These calculated values have been blurred a little, so none is exact

| compound | symmetry | system | method | remark | result |
|---|---|---|---|---|---|
| orthorhombic HfO2 (hafnium oxide) | No. 29 | nitrogen–scandium complex (N_O–Sc_Hf) | approximate HSE06 | - | binding energy Eb (N_O⁺⁴ + Sc_Hf⁻¹ ⇌ (N_O–Sc_Hf)⁺³, positive if bound) 1.21 eV |
| 4H-silicon carbide | - | fluorine-for-carbon substitution complexed with a vanadium-for-silicon substitution | approximate HSE06 | at or just beyond a band edge in HSE06 | (−1/−2) defect level below the bottom of the conduction band 0.21 eV |